At the ML-r²SCAN+rVV10 with HSE06 band edges level, the Au(111)–ML ZrS<sub>3</sub> interface (remark: this method failed a lab check) shows a barrier height Φ<sub>Bn</sub> of 0.16 eV.